orthorhombic BaTiO3 (010) with a PbS (100) overlayer, lattice match 2 by ML-r²SCAN+rVV10 (remark: this method failed a lab check) -> work of separation (WoS) 0.6 J/m^2
ZnSb (100) with a PrBr3 (10-11) overlayer by ML-r²SCAN+rVV10 (remark: this method failed a lab check) -> work of separation (WoS) 0.3 J/m^2
SrAgP (10-12) with a cubic CuI (100) overlayer by ML-r²SCAN+rVV10 (remark: this method failed a lab check) -> work of separation (WoS) 1.1 J/m^2
Fd-3m Bi2Ir2O7(100) on Pna21 MgSiN2(010) by ML-r²SCAN+rVV10 (remark: this method failed a lab check) -> work of separation (WoS) 1.8 J/m^2